Learned estimates of DFT results (not first-principles results)

At the ML-DFT-r2SCAN level, PaPO₄ (space group #8) shows an ion-clamped dielectric constant of 4.66.
At the ML-DFT-r2SCAN level, Ba3SnI2 (space group C2/m) shows an electronic dielectric permittivity ε_el (r2SCAN meta-GGA) of 8.6.
According to ML-r²SCAN+U and HSE06, CeVO4Cl (space group C2/m) has an ion-clamped dielectric constant of 4.73.
At the ML-DFT-r2SCAN level, In₉Cu₈As₃S₈ (space group #146) shows an electronic dielectric permittivity ε_el (r2SCAN meta-GGA) of 14.2.